{"formula": "Ca4AlSi4N9", "sg": "I4_1/a", "xc": "ML-r2SCAN, quasi-harmonic to first order", "mean linear thermal expansion coefficient at 300 K from r2SCAN [×10⁻⁶ K⁻¹]": 6}